# Approximate values from a learned model for real and hypothetical materials (not calculations)

Compound; Space group; Theory; F_vib(100 K) [meV atom⁻¹]
AsH6LiO7Se3; #2; ML-r²SCAN+rVV10; 140.0
Ag2CdS4Sn; #121; ML-r²SCAN+rVV10; 23.0
CaSnF6; R-3; ML-r2SCAN; 46.0
NO4V; #109; ML-r²SCAN+U; 92.8
BiAs2; C2/m; ML-r²SCAN+rVV10; 15.2
FeTe (ferrous telluride); #43; ML-r²SCAN+rVV10; 19.1
CaCr2CuF14Hg2; #15; ML-r²SCAN+U; 46.5
K2PdF4; P4/mmm; ML-r2SCAN; 36.7
La3CrS6; Pnnm; ML-r2SCAN; 32.2
EuFe2As2 (europium iron arsenide); #139; ML-r2SCAN; 23.1
VW4; R-3m; ML-r2SCAN; 31.1
Al6O12Sr4Te; #217; ML-r2SCAN; 71.6
Al2CuEuO6; #7; ML-r2SCAN; 74.0
HfHg; #129; ML-r2SCAN; 5.8
Tm3Bi5O12; I-43m; ML-r2SCAN; 48.7
Ba3Mg7O27Si6Sr3; #148; ML-r2SCAN; 74.7
PS2ScSe2; #12; ML-r²SCAN+rVV10; 38.6
HgFe4O7; Pmn21; ML-r2SCAN; 60.3
AgAuSe3Te; #11; ML-r2SCAN; 13.7
InSb2Se; #2; ML-r²SCAN+rVV10; 11.1
Al2O4V; #15; ML-r²SCAN+U; 84.5
Mn2PSb3Zn2; #5; ML-r²SCAN+rVV10; 22.2
O4Pt2Sr; #131; ML-r2SCAN; 55.7
SrLaRhRuO6; Pm; ML-r²SCAN+U; 56.4